ML-r²SCAN gives intermetallic Mn$_{3}$Ba (space group I4/mmm, tetragonal) a bulk modulus of 30.3 GPa.